Estimates for ideal, clean interfaces

We ran estimated r²SCAN+rVV10 on Cmcm Pd3S(001)/P6_3/mmc Ti3AlC2(0001) and found that its work of separation is 4.45 J/m².
When Fm-3m YB12(110)/Ia-3 Y2O3(110) is calculated with estimated r²SCAN+rVV10 (remark: this method failed a lab check: work of separation), the work of separation is 2.3 J/m².
When Cmcm ZrSi(010)/P2/c GdTaO4(001) is calculated with estimated r²SCAN+rVV10 (remark: this method failed a lab check: work of separation), the work of separation is 1.37 J/m².
When P4_2/mnm Ti2N(210)/Fm-3m SnF3(111) is calculated with estimated r²SCAN+rVV10 (remark: this method failed a lab check: work of separation), the work of separation is 3.19 J/m².
We ran estimated r²SCAN+rVV10 on F-43m GaN(111)A/R-3m RbSmO2(0001) and found that its work of separation is 0.61 J/m².
We ran estimated r²SCAN+rVV10 on P-6m2 NbN(10-10) on Pnma Sn2S3(001) (remark: this method failed a lab check: work of separation) and found that its work of separation is 0.4 J/m².
When P6_3/mmc Os(10-10)/Pmc2_1 AlGaN2(010) [wurtzite (10-10)] is calculated with estimated r²SCAN+rVV10 (remark: this method failed a lab check: work of separation), the work of separation is 2.86 J/m².
When Im-3m Nb(110)/P6/mmm CoSn(10-10) is calculated with estimated r²SCAN+rVV10, the work of separation is 3.59 J/m².